These calculated values have been blurred a little, so none is exact

We ran approximate HSE06 on Zr(Hf)–Vac(O) in polar orthorhombic HfO2 (space group Pca21) and found that its pairing energy (positive = bound) for Zr(Hf)^0 + Vac(O)^- → (Zr(Hf)–Vac(O))^- is 0.56 eV.